Estimated by a model fitted to DFT

Compound & Method & Remark & W$_{sep}$ [J m-2] \\
\hline
Pm-3m ZrRu(110) on C2/c GdNbO4(110) & ML-r2SCAN+rVV10 & this method failed a lab check: work of separation & 1.9 \\
K$_2$HgO$_2$(001) covered by Bi$_2$S$_3$(100) & ML-r2SCAN+rVV10 & - & 0.2 \\